A fitted model's guesses for real and hypothetical materials.

CsMn4As6O16 (space group P2/m) was studied in ML-r²SCAN+U, where its hole mass equals 12.0 m_e.
Within ML-HSE06, SrMg2HfTaN5 (space group Cc) is found to have a static permittivity of 16.7.
Within ML-r2SCAN, the PdCu3/O-terminated diamond (111) metal-semiconductor junction is found to have an interface energy of -1.33 J/m².
a Pt (111)/LaGaO3 (100) stack was studied in ML-r²SCAN+rVV10 with HSE06 band edges, where its electron barrier equals 2.72 eV.
Within ML-r2SCAN, Ag10 As3 Na1 Rb1 Sb3 (space group Cmcm) is found to have a phonon-limited resistivity at 300 K of 58 μΩ cm.
TaTiNbSiOx glass (Ta:Ti:Nb:Si = 53:28:12:7) was studied in ML-r²SCAN+rVV10 (remark: a learned potential made the glass), where its formation energy equals -3.06 eV/atom.
Within ML-HSE06 with spin–orbit coupling, In0.4375Al0.3125Ga0.25P/ZnSe0.875Te0.125 on GaAs(001) (remark: this method failed a lab check) is found to have an electron barrier from the first layer into the second of -0.13 eV.
monolayer h-BN on Cd(0001) was studied in ML-r²SCAN+rVV10, where its unrelaxed work of separation equals 0.32 J/m².
Ca2 Ga2 Ge2 Sr1 (space group Immm) was studied in ML-r2SCAN, where its phonon-limited resistivity at 300 K equals 52 μΩ cm.
Within ML-r²SCAN+rVV10, a single rhodium impurity atom in Sb (space group R-3m) is found to have a heat of solution from its element of 0.23 eV.
Ca2 Pt2 Y1 (space group P4/mbm) was studied in ML-r2SCAN, where its bulk modulus equals 68 GPa.
Within ML-r²SCAN with HSE06 band edges, YNi3 on AlGaN2(10-10) (remark: this method failed a lab check) is found to have an electron barrier of 2.11 eV.
Al1 Ce2 Co3 (space group R-3m) was studied in ML-r2SCAN, where its plasma frequency equals 2.88 eV.
Within ML-r2SCAN, largely disordered Sc3W on amorphous HfO2 with 7 O/nm² between them (remark: a learned potential made the glass) is found to have a unrelaxed work of separation of 3.64 J/m².
Within ML-HSE06, Br6 Pu1 Rb3 (space group P21/c) is found to have an estimated band gap of 3.63 eV.
Within ML-r2SCAN, the (0001) surface of Ta4Ti14V2N3 (space group R-3m) is found to have a surface energy of 2.43 J/m2.
Within ML-r2SCAN, a neutral vacancy on the gallium sublattice in Ga4 Mn1 O1 Se6 (space group P63mc) (gallium-rich environment) is found to have a defect formation energy of 3.20 eV.
the ZrCr2/N-terminated diamond (110) metal-semiconductor junction was studied in ML-r²SCAN with HSE06 band edges (remark: this method failed a lab check), where its electron barrier equals 2.83 eV.
Within ML-r²SCAN+U, Bi1 F6 Mo1 Sr1 (space group P-3) is found to have a mean electron mass of 0.82 m_e.
Within ML-r²SCAN+rVV10, the PdCoO2 (0001)/Ta3S2 (010) interface (remark: this method failed a lab check) is found to have a work of separation of 2.34 J/m².
Within ML-r²SCAN+rVV10 with HSE06 band edges, I4/mmm In(101) on P63/mmc WO2(0001) (remark: this method failed a lab check) is found to have an electron barrier of 0.54 eV.
La3B5O12 (space group P-1) was studied in ML-r²SCANh, where its energy of formation equals -3.22 eV/atom.
Within ML-r²SCAN+rVV10, a Pt (111)/NaCl (110) stack (remark: this method failed a lab check) is found to have a work of separation of 0.64 J/m².
Within ML-HSE06 with spin–orbit coupling, the interface of In0.125Ga0.875As0.125Sb0.875 with ZnCdSe (Zn fraction 0.1875), (001) orientation, at the in-plane lattice constant of GaSb (remark: this method failed a lab check) is found to have a hole barrier from the first layer into the second of 1.36 eV.
Co1 Fe3 Pd1 (space group Pm-3m) was studied in ML-PBEsol, where its phonon-limited resistivity at 300 K equals 3.52 μΩ cm.
Ga12 O39 Sc8 Sr3 Y4(100) (space group C2/c) (from the bulk band edges) was studied in ML-HSE06, where its ionization energy equals 7.11 eV.
TiTc7MoW7C16 (space group R3m) was studied in ML-r2SCAN, where its shear modulus equals 241 GPa.
Within ML-r²SCAN with HSE06's shift, Ge-Zr-O glass (cation ratio Ge:Zr = 89:11) (remark: a learned potential made the glass; this method failed a lab check) is found to have an estimated Tauc gap of 5.01 eV.
Cs3 F7 Ni2 (space group I4/mmm) was studied in ML-HSE06, where its estimated band gap equals 6.18 eV.
BaMg3AlSn2Au7 (space group I-4m2) was studied in ML-r2SCAN, where its energy of formation equals -0.51 eV/atom.
Within ML-r2SCAN, the ScGa/GaN (0001) metal-semiconductor junction is found to have an interface energy of -0.19 J/m².
amorphous Si68Ca20Fe12 oxide was studied in ML-r²SCAN+rVV10 (remark: a learned potential made the glass), where its formation energy equals -2.99 eV/atom.